RaSr$_2$TlO in P4/mmm was studied in ML-r2SCAN+rVV10, where its interband ε2 (0.75 eV) equals 9.
Sn3Ir3GaGe2 in P2/m was studied in ML-r²SCAN, where its interband ε2 (0.75 eV) equals 30.
Within ML-r²SCAN, Sr$_2$Mg$_6$Cu$_3$ in P$\bar{6}$2m is found to have an interband ε2 (0.75 eV) of 61.
TiTaVPt in F$\bar{4}$3m was studied in ML-r²SCAN, where its interband ε2 (0.75 eV) equals 60.